Calculated results with some random noise added

| Formula | Space group | Case | Functional | Result |
|---|---|---|---|---|
| α-gallium(III) nitride | - | O-C pair (ON–CGa) | approximate HSE06 | complex binding energy (positive if bound) for C_Ga⁺¹ + O_N⁺¹ + e⁻ ⇌ (C_Ga-O_N)⁺¹ 0.99 eV |
| bixbyite In2O3 | Ia-3 | N on O's site next to interstitial H | approximate HSE06 | complex binding energy (positive if bound) for neutral defects 1.81 eV |